{"compound": "PbZrO3/BiScxLu1−xO3 (x = 0.5) heterojunction, strained to BaSnO3 (001)", "method": "an ML model of a dielectric-dependent hybrid+SOC", "remark": "this method failed a lab check", "conduction band offset (BiSc0.5Lu0.5O3 relative to PbZrO3) [eV]": 0.15}
{"compound": "NaTaxSb1−xO3 (x = 0.25)/KTaxNb1−xO3 (x = 0.5) heterojunction, strained to CaTiO3 (001)", "method": "an ML model of a dielectric-dependent hybrid+SOC", "remark": "this method failed a lab check", "conduction band offset (KTa0.5Nb0.5O3 relative to NaTa0.25Sb0.75O3) [eV]": -0.73}
{"compound": "β-Al1.5Ga0.5O3/β-Al0.25In0.5Ga1.25O3 on β-Ga2O3(−201)", "method": "an ML model of a dielectric-dependent hybrid+SOC", "remark": "this method failed a lab check", "conduction band offset (β-Al0.25In0.5Ga1.25O3 relative to β-Al1.5Ga0.5O3) [eV]": -1.27}
{"compound": "β-Al0.25In0.25Ga1.5O3/β-Al0.75Ga1.25O3 on β-Al0.5In0.25Ga1.25O3(010)", "method": "an ML model of a dielectric-dependent hybrid+SOC", "remark": "this method failed a lab check", "conduction band offset (β-Al0.75Ga1.25O3 relative to β-Al0.25In0.25Ga1.5O3) [eV]": 0.75}
{"compound": "LaAlxIn1−xO3 (x = 0.5)/SrxPb1−xTiO3 (x = 0.5) heterojunction, strained to NdScO3 (001)", "method": "an ML model of a dielectric-dependent hybrid+SOC", "remark": "this method failed a lab check", "conduction band offset (Sr0.5Pb0.5TiO3 relative to LaAl0.5In0.5O3) [eV]": -2.61}
{"compound": "CaZrO3/KTaO3 heterojunction, strained to PrScO3 (001)", "method": "an ML model of a dielectric-dependent hybrid+SOC", "remark": "this method failed a lab check", "conduction band offset (KTaO3 relative to CaZrO3) [eV]": -2.07}
{"compound": "BaHf0.5Ge0.5O3/LaYO3 on Ba0.5Pb0.5Sn0.5Ti0.5O3(001)", "method": "an ML model of a dielectric-dependent hybrid+SOC", "remark": "this method failed a lab check", "conduction band offset (LaYO3 relative to BaHf0.5Ge0.5O3) [eV]": 0.81}
{"compound": "PbMnO3/AgNbO3 on SrZr0.5Sn0.5O3(001)", "method": "an ML model of a dielectric-dependent hybrid+SOC", "remark": "this method failed a lab check", "conduction band offset (AgNbO3 relative to PbMnO3) [eV]": -0.27}